Task: estimate the ML-r2SCAN+U result for Na2CrF4 (space group C2/m, monoclinic).
Answer: highest longitudinal-optic mode frequency at the Brillouin zone centre 545 cm⁻¹

Q: What does ML-HSE06 give for the (100) surface of RaCaZn2Cl7F (space group C2/c) (from the bulk band edges)?
A: The CBM depth below vacuum is 2.48 eV.

Q: What does ML-HSE06 give for NaRuMoO6 (space group Pc, monoclinic)?
A: The sub-bandgap reflectance is 0.225.

Task: estimate the ML-r2SCAN result for CoPdCu2 (space group P-6m2, hexagonal).
Answer: DOS at E_F 0.567 per eV per atom

Q: What does ML-r2SCAN+rVV10 give for the rutile-structured SnO2(101)–Cr(110) interface?
A: The interface spacing is 1.21 Å.

Q: What does ML-r2SCAN give for CsTiMo2O8Cl (space group P2_1/c, monoclinic)?
A: The predicted SOC-corrected minimum direct gap is 3.26 eV.

Q: What does ML-r2SCAN shifted to the HSE06 gap+SOC give for Ge3Au2Se2Cl4 (space group P1, triclinic)?
A: The photon energy at which the direct absorption coefficient reaches 1 μm⁻¹ is 2.32 eV.

Task: estimate the ML-r2SCAN+rVV10 result for Y4SiAs2Se (space group P2/m, monoclinic).
Answer: Poisson ratio 0.226

Task: estimate the ML-r2SCAN result for Sc2PdZn16 (space group R3m, rhombohedral).
Answer: imaginary part of the interband dielectric function at 3 eV 21.1

Task: estimate the ML-r2SCAN result for NbPdSi (space group Pnma).
Answer: lowest plasmon excitation energy 20.3 eV

Task: estimate the ML-r2SCAN result for SrCd(SO4)2 (space group P-3) (at 300 K).
Answer: median free path ℓ of the phonons that carry heat 3.9 nm

Q: What does ML-r2SCAN+rVV10 with HSE06 band edges give for a silver vacancy in Ag2CdGeTeO3 (space group Cm, monoclinic) (remark: further charges may be stable)?
A: The charge-state transition level (0/-) under the CBM is 0.66 eV.